Predictions of a model fitted to DFT (not simulated directly):

CaNi$_4$As$_2$ [R-3m, #166]
functional: ML-GGA-PBEsol
mass per unit volume: 6.97 g/cm3

ScAlO$_2$S [P4mm, #99]
functional: ML-r²SCAN
mass per unit volume: 3.36 g/cm3

BeZnSiGeN4 [Imm2]
functional: ML-r2SCAN+rVV10
mass per unit volume: 4.95 g/cm3

TiV$_6$Cu [Amm2, #38]
functional: ML-r²SCAN
mass per unit volume: 6.35 g/cm3